PdBi$_{2}$/6H-SiC(0001) stack by ML-r2SCAN with HSE06 band edges (remark: this method failed a lab check) → electron barrier 1.23 eV
YRh/InAs(001) stack by ML-r2SCAN with HSE06 band edges (remark: this method failed a lab check) → electron barrier -0.67 eV
Ca$_{5}$Sb$_{3}$/Si(001) stack, with C segregated at the interface by ML-r2SCAN with HSE06 band edges (remark: this method failed a lab check) → electron barrier 0.43 eV
PdTe2 on diamond(111) by ML-r2SCAN with HSE06 band edges (remark: this method failed a lab check) → electron barrier 3.89 eV
Lu on GaN(0001) by ML-r2SCAN with HSE06 band edges (remark: this method failed a lab check) → electron barrier 1.28 eV
AuSb2 on ZnO(10-10) by ML-r2SCAN with HSE06 band edges (remark: this method failed a lab check) → electron barrier 0.12 eV
YIr$_{2}$/diamond(111) stack by ML-r2SCAN with HSE06 band edges (remark: this method failed a lab check) → electron barrier 4.08 eV
La$_{4}$Rh$_{3}$/CdZnTe$_{2}$(001) stack by ML-r2SCAN with HSE06 band edges (remark: this method failed a lab check) → electron barrier 0.05 eV
LaCu$_{2}$/AlGaN$_{2}$(0001) stack by ML-r2SCAN with HSE06 band edges (remark: this method failed a lab check) → electron barrier 1.07 eV
LaSe on Si(111), with segregated Ga by ML-r2SCAN with HSE06 band edges (remark: this method failed a lab check) → electron barrier 0.68 eV
NbRh/GaSb(001) stack by ML-r2SCAN with HSE06 band edges (remark: this method failed a lab check) → electron barrier 0.40 eV
RuAl/GaN(0001) stack by ML-r2SCAN with HSE06 band edges (remark: this method failed a lab check) → electron barrier 1.29 eV
Au$_{5}$Sn/InGaAs$_{2}$(001) stack by ML-r2SCAN with HSE06 band edges (remark: this method failed a lab check) → electron barrier 0.07 eV
ScRh$_{3}$/AlP(110) stack by ML-r2SCAN with HSE06 band edges (remark: this method failed a lab check) → electron barrier 0.65 eV
Pt$_{5}$Ga$_{3}$/Si(110) stack by ML-r2SCAN with HSE06 band edges (remark: this method failed a lab check) → electron barrier 0.70 eV
ScP on 3C-SiC(001) by ML-r2SCAN with HSE06 band edges (remark: this method failed a lab check) → electron barrier 0.34 eV
Pt3Sn on Si(001), with segregated Sr by ML-r2SCAN with HSE06 band edges (remark: this method failed a lab check) → electron barrier 0.53 eV
ScPd/InGaP$_{2}$(001) stack by ML-r2SCAN with HSE06 band edges (remark: this method failed a lab check) → electron barrier 0.57 eV
Au$_{2}$Ga/SiGe(001) stack by ML-r2SCAN with HSE06 band edges (remark: this method failed a lab check) → electron barrier 0.84 eV
ScNiGa$_{2}$/Si(110) stack, with Te segregated at the interface by ML-r2SCAN with HSE06 band edges (remark: this method failed a lab check) → electron barrier 0.22 eV
Er$_{5}$Si$_{3}$/Si(001) stack, with S segregated at the interface by ML-r2SCAN with HSE06 band edges (remark: this method failed a lab check; 4f levels left out) → electron barrier 0.21 eV
SrGe/CdZnTe$_{2}$(001) stack by ML-r2SCAN with HSE06 band edges (remark: this method failed a lab check) → electron barrier 0.13 eV
Hf$_{3}$Rh$_{5}$/N-terminated diamond(001) stack by ML-r2SCAN with HSE06 band edges (remark: this method failed a lab check) → electron barrier 3.41 eV
La$_{2}$Sn$_{5}$/Si(110) stack, with Pt segregated at the interface by ML-r2SCAN with HSE06 band edges (remark: this method failed a lab check) → electron barrier 0.69 eV